These calculated values have been blurred a little, so none is exact

compound; symmetry; system; method; remark; result
4H-SiC; P63mc; Al_Si-C_i complex; approximate HSE06; -; 0/-1 level below the conduction band minimum 0.76 eV
monoclinic HfO2; -; N replacing an O atom next to interstitial F; approximate HSE06; "N_O–F_i(+4) can rearrange into a lower defect; the host may rearrange around N_O–F_i(+4); N_O–F_i(+3) can rearrange into a lower defect; the host may rearrange around N_O–F_i(+3); N_O–F_i can rearrange into a lower defect"; charge transition level (+4/+3) below the conduction band minimum 4.75 eV
tungstenite (WS2); P63/mmc; one C atom in place of a host S atom and a vacancy on the W sublattice on neighbouring sites; approximate HSE06; -; E_C − ε(0/-1) 1.29 eV
alpha-Al2O3; R-3c; nearest-neighbour pair of the O monovacancy and the O monovacancy; approximate HSE06; "v_O–v_O(-4) may not be converged; the host may rearrange around v_O–v_O(-4)"; energy of the -2/-4 transition below the conduction band bottom -0.23 eV
hexagonal La2O3; P-3m1; complex of fluorine replacing an oxygen atom and hafnium replacing a lanthanum atom; approximate HSE06; -; E_C − ε(+2/+1) 0.53 eV
α-quartz SiO2; -; first-neighbour pair formed by Ga at a site normally held by Si and As occupying one Si site; approximate HSE06; -; depth of the +1/0 level below the CBM 7.9 eV